# ML estimates for real and hypothetical materials (not first-principles results)

When Ag3HfSc3Se8 in R-3m, #166 is calculated with ML-r2SCAN and r2SCAN+rVV10, the static εr is 24.0. We ran ML-r2SCAN on CaO6Sc2Ti in R3, #146 and found that its static εr is 22.0. We ran ML-r2SCAN on GeSi2Sn in I-42d, #122 and found that its static εr is 14.3. We ran ML-r2SCAN and r2SCAN+rVV10 on Cu8Se6Si in P63mc, #186 and found that its static εr is 14.0. When GeK4Se2Te2 in Pnma, #62 is calculated with ML-r2SCAN+rVV10, the static εr is 7.7. When Ca8N16Sn7Ti in P1, #1 is calculated with ML-r2SCAN, the static εr is 13.4. We ran ML-r2SCAN on AgBHg2S4 in Pmn21, #31 and found that its static εr is 17.5. We ran ML-r2SCAN on CuScSe3Sr in P21/m, #11 and found that its static εr is 15.8. When Ag4Mn3Na2S4Se2 in R3, #146 is calculated with ML-r2SCAN and r2SCAN+rVV10, the static εr is 11.9. When Na3TaSe2S2 in P-1 is calculated with ML-r2SCAN and r2SCAN+rVV10, the static εr is 7.3. We ran ML-r2SCAN on AlDy3MoO9 in P63, #173 and found that its static εr is 16.0. When lanthanum fluoride molybdate (LaMoO4F) in P21/c, #14 is calculated with ML-r2SCAN, the static εr is 11.8.